Estimated by a model fitted to DFT

Within ML-predicted HSE06, O-site P neighboring In-site Si in bixbyite indium oxide (space group Ia$\bar{3}$) is found to have a complex binding energy for (P$_{\mathrm{O}}$-Si$_{\mathrm{In}}$)[4+] formed from P$_{\mathrm{O}}$[3+] + Si$_{\mathrm{In}}$[1+] (energy released on pairing) of 0.99 eV.